Estimated by a model fitted to DFT

tetragonal Hf₂Si (211)/orthorhombic V₂MoO₈ (010)
functional: surrogate r²SCAN+rVV10
remark: this method failed a lab check: work of separation
work of separation W_sep: 3.9 J/m²

rhombohedral CaCN₂ (01-12)/tetragonal BAsO₄ (100)
functional: surrogate r²SCAN+rVV10
work of separation W_sep: 0.52 J/m²

cubic LaNi₂ (100)/D03 LaMg₃ (100)
functional: surrogate r²SCAN+rVV10
work of separation W_sep: 2.39 J/m²

cubic Ca₃SnO (110)/chalcopyrite AgAlTe₂ (101)
functional: surrogate r²SCAN+rVV10
work of separation W_sep: 1.19 J/m²

Fm-3m Ca(100) on Pnma CoB(110)
functional: surrogate r²SCAN+rVV10
work of separation W_sep: 3.13 J/m²

orthorhombic Ru₂Si (010)/cubic Rb₂TeCl₆ (110)
functional: surrogate r²SCAN+rVV10
remark: this method failed a lab check: work of separation
work of separation W_sep: 0.78 J/m²

rhombohedral KLaO₂ (0001)/cubic CeO₂ (111)
functional: surrogate r²SCAN+rVV10
work of separation W_sep: 0.43 J/m²

F-43m LiZnP(110) on P-3m1 Cs2PtC2(10-10)
functional: surrogate r²SCAN+rVV10
work of separation W_sep: 0.32 J/m²